Machine-learning estimates, not calculations

crystal & symmetry & system & method & remark & result \\
\hline
anatase TiO2 & I41/amd & Y at a site normally held by Ti immediately neighbouring a single P atom replacing O & ML-HSE06 & shallow levels aren't counted & (+2/+1) level measured from the valence band maximum 2.8 eV \\
cubic diamond (C) & - & Ni atom at an interstitial site beside O replacing a C atom & surrogate HSE06 & shallow levels aren't counted & transition level above valence band (0/-1) 3.43 eV \\
monoclinic HfO2 & - & Mg occupying one Hf site paired with the Fe-on-Hf substitution at nearest-neighbour distance & ML-estimated HSE06 & shallow levels aren't counted & 0/-1 level, VBM-referenced 1.13 eV \\
Ge-I & - & F_Ge-Na_i complex & estimated HSE06 & shallow levels aren't counted & thermodynamic +1/0 level above the valence band 0.26 eV \\
2H-MoS2 & P63/mmc & Li at a site normally held by Mo with a single Cu interstitial as its nearest neighbour & estimated HSE06 & shallow levels aren't counted & 0/-1 level, VBM-referenced 0.3 eV \\
InGaZnO4 & P2/m & complex of W on the In sublattice and the F interstitial at nearest-neighbour separation, an ordered alloy & estimated HSE06 & shallow levels aren't counted & +2/+1 level relative to the VBM 2.35 eV \\
HfZrO4 & Pc & Be_Hf-W_Hf complex, an ordered alloy & estimated HSE06 & shallow levels aren't counted & -5/-6 level relative to the VBM 5.53 eV \\
sinoite (Si2N2O) & - & single Sc atom replacing Si with a single In atom replacing Si as its nearest neighbour & estimated HSE06 & shallow levels aren't counted & location of ε(+1/0) above the valence band edge 0.26 eV \\